Estimated by a model fitted to DFT

compound; symmetry; system; method; remark; result
quartz (SiO2); No. 154; Sc_{Si}–B_{Si}; estimated DFT-HSE06; shallow levels aren't counted; transition level above valence band (0/-1) 1.93 eV
GeO2; No. 152; vanadium interstitial migration, α-quartz, +3 charge state; ML-DFT-r2SCAN; -; migration barrier 0.9 eV
bixbyite In2O3; -; V_{In}–Cu_{In}; ML-DFT-HSE06; shallow levels aren't counted; transition level above valence band (+2/+1) 0.32 eV
monoclinic HfO2; P21/c; Mg on Hf's site next to interstitial K; ML-estimated DFT-HSE06; shallow levels aren't counted; transition level above valence band (+1/-1) 1.05 eV
4H-SiC; No. 186; V_{C}–P_{Si}; ML-DFT-HSE06; -; binding energy (positive if they attract) (P_Si(+1) + v_C(+2) → P_Si–v_C(+3)) -0.62 eV
CdTe; F-43m; Au migration by the interstitial mechanism, zinc-blende, charge +1; ML-DFT-r2SCAN; -; migration barrier 0.53 eV
molybdenite (MoS2); No. 194; Y_{Mo}–C_{S}; ML-estimated DFT-HSE06; -; binding energy (positive if they attract) (Fermi level at the conduction band's bottom) -0.44 eV
diamond (C); -; Ni_{i}–P_{C}; estimated DFT-HSE06; -; binding energy (positive if they attract) (P_C(0) + Ni_i(-1) → P_C–Ni_i(-1)) 2.24 eV
α-Al2O3; R-3c; Be on Al's site next to Hf on Al's site; ML-DFT-HSE06; -; binding energy (positive if they attract) (Be_Al(-1) + Hf_Al(+1) → Be_Al–Hf_Al(0)) 0.83 eV
zinc-blende Si0.5Ge0.5; -; V_{Si}–Co_{Si}, alloy with ordered site occupancy; ML-predicted DFT-HSE06; shallow levels aren't counted; transition level above valence band (0/-1) 0.4 eV
2H-WSe2; -; N_{i}–Zr_{W}; ML-DFT-HSE06; shallow levels aren't counted; transition level above valence band (+1/0) 0.3 eV
YOF; No. 166; Pt interstitial migration, rhombohedral, neutral; ML-estimated DFT-r2SCAN; -; migration barrier 1.45 eV
cubic Y2O3; Ia-3; Mg on Y's site next to Te on O's site; ML-estimated DFT-HSE06; -; binding energy (positive if they attract) (Mg_Y(-1) + Te_O(+2) → Mg_Y–Te_O(+1)) 2.07 eV
BeO; No. 186; W interstitial migration, wurtzite, +1 charge state; estimated DFT-HSE06; -; migration barrier 2.02 eV
tetragonal rutile SnO2; -; F_{i}–N_{O}; surrogate DFT-HSE06; shallow levels aren't counted; transition level above valence band (+2/+1) 1.11 eV
HfZrO4; Pc; Na on Zr's site next to interstitial F, an ordered alloy; surrogate DFT-HSE06; -; binding energy (positive if they attract) (between neutral defects) 1.71 eV
tetragonal SrTiO3; I4/mcm; Mn on Sr's site next to Sn on Sr's site; ML-predicted DFT-HSE06; -; binding energy (positive if they attract) (Fermi level at the host's own trapped hole's level) 0.07 eV
β-Ga2O3; C2/m; Cd on Ga's site next to F on O's site; ML-predicted DFT-HSE06; shallow levels aren't counted; transition level above valence band (+1/0) 0.53 eV
zinc-blende GaAs; -; O_{i}–Ta_{Ga}; ML-estimated DFT-HSE06; -; binding energy (positive if they attract) (Fermi level at mid-gap) 0.28 eV
BAs; No. 216; vanadium interstitial migration, zinc-blende, +4 charge state; ML-predicted DFT-HSE06; -; migration barrier 2.56 eV
diamond cubic Si; Fd-3m; interstitial Co next to interstitial Fe; surrogate DFT-HSE06; -; binding energy (positive if they attract) (between neutral defects) 0.34 eV
wurtzite ZnO; No. 186; vanadium in an interstitial position next to Zn-site Sc; ML-DFT-HSE06; -; binding energy (positive if they attract) (Fermi level at mid-gap) -0.95 eV
zinc-blende GaSb; -; Si_{Sb}–Ca_{Ga}; ML-predicted DFT-HSE06; -; binding energy (positive if they attract) (Ca_Ga(-1) + Si_Sb(-1) → Ca_Ga–Si_Sb(-2)) -0.18 eV
ZB InP; -; Re_{In}–Be_{In}; estimated DFT-HSE06; -; binding energy (positive if they attract) (between neutral defects) 1.32 eV